This document contains no calculations or measurements, only machine-learned estimates of what each named method would give. Some random noise has been added.

Modelling the (Fe_i–C_N) defect complex in beta-trisilicon tetranitride with ML-predicted DFT-HSE06, one finds that the binding energy Eb (neutral defects, > 0 is attractive) is 4.4 eV.
The entry for Tl(0001) in contact with rock salt-structured ZrC(001) across an interface containing boron at 1.42 monolayer coverage (remark: this method has passed no lab check, and failed one on pairs that react) records the ML-predicted r2SCAN+rVV10 relaxed film-substrate work of separation as 1.05 J/m^2.
The entry for a nearest-neighbor Cr<sub>Ge</sub>–Pd<sub>i</sub> pair in zinc-blende Si<sub>0.5</sub>Ge<sub>0.5</sub> (ordered alloy) records the ML-predicted DFT-HSE06 pair binding energy for neutral defects (positive if bound) as 1.11 eV.
System: the Zn(0001)/W-terminated tungsten carbide-structured WC(0001) stack with 1.4e15 titanium atoms per square centimetre between the layers (remark: not checked against measurements); functional: ML-predicted DFT-r2SCAN; relaxed work of adhesion: 2.66 J/m^2.
